Surrogate-model predictions

When Br atom at an interstitial site carrying total charge +3 in Si (space group Fd-3m) (diamond-cubic) is calculated with surrogate r2SCAN, the rate-limiting migration barrier is 1.92 eV.
We ran estimated HSE06 on the +3 state of Fe atom at an interstitial site in ZrO2 (space group P42/nmc) (tetragonal) and found that its hopping barrier for long-range diffusion is 2.2 eV.
When the 0 state of interstitial Ti atoms in Y2O3 (space group Ia-3) (bixbyite) is calculated with ML-r2SCAN, the hopping barrier for long-range diffusion is 1.49 eV.
When one Mg atom in place of a host Ge atom directly beside Mn on the Ge sublattice in α-quartz GeO2 (space group P3121) is calculated with surrogate HSE06, the binding energy (positive if they attract) (Mg_Ge(0) + Mn_Ge(+1) → Mg_Ge–Mn_Ge(+1)) is 1.13 eV.
We ran ML-HSE06 on P occupying one C site with an interstitial Co atom as its nearest neighbour in diamond and found that its binding energy (positive if they attract) (between neutral defects) is 1.89 eV.
When a single H interstitial and Nb on the B sublattice on neighbouring sites in cubic BN is calculated with ML-predicted HSE06, the binding energy (attraction positive) for Nb_B(+2) + H_i(+1) → Nb_B–H_i(+3) is -0.6 eV.
When the nearest-neighbour pair of the Al-on-Hf substitution and the Ag_Hf substitutional defect in baddeleyite-type HfO2 is calculated with ML-estimated HSE06 (remark: shallow levels aren't counted), the thermodynamic -3/-4 level above the valence band is 2.46 eV.
When Li on La's site next to Sn on La's site in rhombohedral perovskite LaAlO3 is calculated with estimated HSE06, the stabilization energy of the pair in Li_La(0) + Sn_La(+1) → Li_La–Sn_La(+1) is 0.48 eV.
We ran ML-estimated HSE06 on Fe migration by the vacancy mechanism in Al2O3 (space group R-3c) (corundum, on Al's site, paired with a vacancy of Al, charge +2) and found that its migration barrier is 2.95 eV.
We ran estimated r2SCAN on Cr migration by the interstitial mechanism in GaN (space group P63mc) (wurtzite, charge +1) and found that its migration barrier is 1.37 eV.
When one Sc atom in place of a host Hf atom with the Cl interstitial as its nearest neighbour in hafnon, HfSiO4 is calculated with ML-HSE06 (remark: shallow levels aren't counted), the transition level above valence band (0/-1) is 3.83 eV.
We ran surrogate HSE06 on interstitial Li next to interstitial Li in wurtzite ZnO (space group P63mc) and found that its binding energy (positive if they attract) (between neutral defects) is -0.32 eV.
We ran ML-predicted HSE06 on the first-neighbour pair formed by Si at a site normally held by Zn and Sn occupying one In site in InGaZnO4 (space group P2/m) (an ordered alloy) and found that its binding energy evaluated at mid-gap is -0.65 eV.
We ran surrogate HSE06 on a nearest-neighbor pair of an O interstitial and an extra, interstitial K atom in alpha-quartz SiO2 and found that its fixed-charge binding energy (q = +1) is 0.35 eV.
When the first-neighbour pair formed by substitutional W on the Ge site and N at a site normally held by Ge in Ge-I is calculated with surrogate HSE06, the energy gain upon N_Ge(-1) + W_Ge(+1) → N_Ge–W_Ge(0) is 1.66 eV.
We ran surrogate r2SCAN on W on interstitial sites in the +1 charge state in ZnTe (space group F-43m) (zinc-blende) and found that its migration barrier is 1.05 eV.